According to ML-r2SCAN, FeRh5Al6 in Immm has a plasma frequency of 3.58 eV.

At the ML-r2SCAN level, Ni2MnSi3 in C2221 shows a plasma frequency of 2.26 eV.

At the ML-r2SCAN level, Ni4 Sc2 Sn4 Zr1 in Immm, orthorhombic shows a plasma frequency of 2.68 eV.

According to ML-r2SCAN, Cd8 Sr3 Zn3 in Immm, orthorhombic has a plasma frequency of 4.20 eV.